# Output of a DFT surrogate for real and hypothetical materials

When a N(O) center in K₆Si₂O₇ (P2₁/c, monoclinic) is calculated with ML-HSE06 (remark: further charges may be stable), the acceptor ionization energy (0/-) is 2.66 eV.